Output of a DFT surrogate for possibly hypothetical materials (not calculations)

When BaMnO₂₄Sn₇Sr₇ (R3m, rhombohedral) is calculated with ML-r²SCAN+U, the average electron effective mass is 0.72 m₀.